Values estimated by a neural network (not first-principles results):

ML-TASK gives orthorhombic SbO₂ in Pnma, No. 62 an estimated band gap of 3.60 eV.
ML-r²SCAN predicts that a monoclinic LiGaCl₄(001) slab in P2₁/c, No. 14 (from the bulk band edges) has an ionization potential of 8.40 eV.
ML-r²SCAN with hybrid band edges gives the a-SiO₀.₄₄N₁.₀₄/GaN interface (remark: a learned potential made the glass; this method failed a lab check) an electron barrier of 2.63 eV.
ML-r²SCAN+rVV10 with HSE06 band edges gives WS₂ monolayer supported on Cu(100) (remark: this method failed a lab check) an electron barrier of 0.64 eV.
ML-r²SCAN gives triclinic Pd₂Au₃Zn in P-1, No. 2 a plasma frequency of 6.15 eV.
ML-r²SCAN predicts that amorphous La₀.₆₈Si₀.₃Y₀.₀₂O₁.₆₅ (remark: a learned potential made the glass) has an estimated gap with tail states of 4.27 eV.
ML-r²SCAN+rVV10 gives RbNdTe4 in P4/nbm a bulk modulus of 29.8 GPa.
ML-r²SCAN predicts that orthorhombic Pt₃PbSn₅ in Imm2, No. 44 has a bulk modulus of 98 GPa.
ML-r²SCAN+rVV10 with HSE06 band edges gives PdS₂ monolayer supported on As(01-12) (remark: this method failed a lab check) an electron barrier of 0.58 eV.
ML-r²SCAN+rVV10 predicts that a trigonal Ra₂P₂S₆(0001) slab in P-3m1, No. 164 has an ionization potential of 5.66 eV.
ML-r²SCANh predicts that orthorhombic InGe₆Mo₃RuO₂₄ in Pnma, No. 62 has an electronic permittivity of 3.63.
an ML model of a dielectric-dependent hybrid + spin-orbit coupling gives the interface of β-(AlₓGa₁₋ₓ)₂O₃ (x = 0.25) with β-Al₁.₂₅In₀.₅Ga₀.₂₅O₃ on a (001) β-Ga₂O₃ substrate (remark: this method failed a lab check) an electron barrier from the first layer into the second of 0.07 eV.